# Neural-network predictions for possibly hypothetical materials

We ran an ML model of a dielectric-dependent hybrid+SOC on the β-(AlxGa1−x)2O3 (x = 0.375)–β-AlGaO3 heterointerface (substrate: β-Al0.25In0.25Ga1.5O3(010)) (remark: this method failed a lab check) and found that its CBO (β-AlGaO3 − β-Al0.75Ga1.25O3) is 0.30 eV.

When BaY9Nb5O25 [C2221] is calculated with ML-r²SCAN, the mean linear CTE at 300 K is 7.2 10⁻⁶/K.

We ran ML-r2SCAN with HSE06's shift on non-crystalline 42.7Nb2O5-38.7GeO2-18.5B2O3 (mol%) (remark: a learned potential made the glass; this method failed a lab check) and found that its predicted optical band gap (Tauc) is 4.45 eV.

When the CoFeLa(0 3 1) surface [Imma] is calculated with ML-r²SCAN, the E_vac − EF is 2.75 eV.

We ran ML-HSE06 on SnCd6S8 [Fm-3m] and found that its enthalpy of formation is -0.63 eV per atom.

We ran ML-r²SCAN on the HoNd2P3S12(1 1 0) surface [I4_1/acd] (remark: 4f levels left out) and found that its ionization potential (IP) is 6.07 eV.

When amorphous Si40K39B11P10 oxide is calculated with ML-r2SCAN+rVV10 (remark: a learned potential made the glass), the density is 2.30 g cm⁻³.

We ran ML-HSE06 on HfAgF5 [Immm] and found that its electronic part of the relative permittivity (εel) is 2.15.